| formula | symmetry | method | remark | result |
|---|---|---|---|---|
| Rb2UCl4F2 | C2/m | ML-DFT-HSE06 | - | estimated energy gap 3.6 eV |
| glassy Si0.66Mg0.34O0.369N0.861 | - | ML-DFT-r2SCAN | a learned potential made the glass | static relative permittivity ε_r 9 |